Calculated results with some random noise added

According to approximate HSE06, a nearest-neighbor Si_C–B_C pair in C in Fd-3m has an E_CBM - E(0/1-) of 3.46 eV.

At the approximate HSE06 level, N on O's site in MgO in Fm-3m shows an E_CBM - E(3+/1+) of 5.59 eV.

According to approximate HSE06, a nearest-neighbor V_O–Ga_Hf pair in ordered Hf0.5Zr0.5O2 in Pc (ordered arrangement of the alloy atoms) has an E_CBM - E(1-/2-) of 0.61 eV.

At the approximate HSE06 level, a nearest-neighbor Ga_Zr–C_O pair in baddeleyite (ZrO2) shows an E_CBM - E(3+/2+) of 2.21 eV.

At the approximate HSE06 level, a nearest-neighbor V_B–Si_B pair in h-BN in P6_3/mmc (remark: Si_B–v_B(+1) has rearranged away from the named sites) shows an E_CBM - E(1+/0) of 3.85 eV.

At the approximate HSE06 level, Au on Si's site next to interstitial H in diamond cubic Si in Fd-3m shows an E_CBM - E(0/1-) of 0.04 eV.

At the approximate HSE06 level, Ba on Hf's site next to Lu on Hf's site in monoclinic HfO2 in P21/c (remark: the host may rearrange around Ba_Hf–Lu_Hf(0); the host may rearrange around Ba_Hf–Lu_Hf(-1)) shows an E_CBM - E(0/1-) of 4.31 eV.

According to approximate HSE06, a nearest-neighbor Sb_Sn–Al_Sn pair in rutile SnO2 in P4_2/mnm has an E_CBM - E(1+/0) of 2.33 eV.

At the approximate HSE06 level, a nearest-neighbor Ti_Si–O_C pair in 4H-SiC shows an E_CBM - E(1+/0) of 1.25 eV.

At the approximate HSE06 level, a nearest-neighbor V_W–N_S pair in tungstenite (WS2) in P6_3/mmc shows an E_CBM - E(1-/2-) of 0.75 eV.

At the approximate HSE06 level, a nearest-neighbor V_As–N_As pair in GaAs (remark: N_As–v_As(-3) can rearrange into a lower defect; N_As–v_As can rearrange into a lower defect; at or just beyond a band edge in HSE06) shows an E_CBM - E(1-/3-) of 0.24 eV.

According to approximate HSE06, a nearest-neighbor Hf_Ga–C_O pair in β-Ga2O3 (remark: C_O–Hf_Ga(+5) may not be converged; the host may rearrange around C_O–Hf_Ga(+3); the host may rearrange around C_O–Hf_Ga(+5)) has an E_CBM - E(5+/3+) of 2.5 eV.